The standard ML-estimated cell parameter a of rhombohedral Y2GeBr2 (R-3m, no. 166) is 3.702 ångströms.